Surrogate-model predictions

estimated r2SCAN+rVV10 run on rock-salt NbN(100) on V3B4(001) finished: work of separation W_sep = 5.93 J/m^2
estimated r2SCAN+rVV10 run on hexagonal Co(10-10) on LaSeF(10-10) (remark: this method failed a lab check: work of separation) finished: work of separation W_sep = 0.74 J/m^2
estimated r2SCAN+rVV10 run on Cu2MgSiS4(110) on BaS(100) finished: work of separation W_sep = 0.5 J/m^2
estimated r2SCAN+rVV10 run on P41212 TeO2(101) on I-42d AgInTe2(001) finished: work of separation W_sep = 0.22 J/m^2
estimated r2SCAN+rVV10 run on P21212 Pd7Se4(010) on Fm-3m Ir2P(111) finished: work of separation W_sep = 2.66 J/m^2
estimated r2SCAN+rVV10 run on zinc-blende BN(110) on LiOH(001) finished: work of separation W_sep = 0.39 J/m^2
estimated r2SCAN+rVV10 run on CsN3(100) on TlInS2(0001) finished: work of separation W_sep = 0.26 J/m^2
estimated r2SCAN+rVV10 run on AlSb(111)B on Al5C3N(0001) finished: work of separation W_sep = 0.8 J/m^2
estimated r2SCAN+rVV10 run on YbPd(110) on ThCu2P2(0001) (remark: this method failed a lab check: work of separation) finished: work of separation W_sep = 2.05 J/m^2
estimated r2SCAN+rVV10 run on Fd-3m ZrMo2(111) on Pm-3m MgAg(100) finished: work of separation W_sep = 3.1 J/m^2
estimated r2SCAN+rVV10 run on P-3m1 Sc2C(0001) on Pmmn Cu3Al(100) finished: work of separation W_sep = 3.08 J/m^2
estimated r2SCAN+rVV10 run on Mo(110) on V2C(010) finished: work of separation W_sep = 5.04 J/m^2